Machine-learning estimates for known or invented materials (not calculations)

1. monoclinic CaBe3Fe8O16 in C2: ML-HSE magnetisation 0.23 T
2. orthorhombic Sc5Ag2Si8 in Imm2: ML-r²SCAN plasmonic quality −ε1/ε2 at 633 nm 0.0
3. orthorhombic Cs2CoSe2 in Ibam: ML-r2SCAN+rVV10 elastic constant (C66) 5 GPa
4. hexagonal Sr2Ni3Ge2 in P6/mmm: ML-r²SCAN mean sound speed 2.7 km/s
5. monoclinic PtAuGe in C2/m: ML-r²SCAN interband ε2 (1.25 eV) 34
6. trigonal Ce14YP7Rh14Au2 in P31m: ML-r²SCAN rms Fermi velocity 1.1 ×10⁵ m/s
7. R-3 NiTiO3(0001)/P63/mmc Nb2GaC(0001) junction: ML-r2SCAN+rVV10 shortest distance across 2.1 Å
8. hexagonal Sc4SnC2P in P-6m2: ML-r²SCAN permittivity at 633 nm (ε2) 16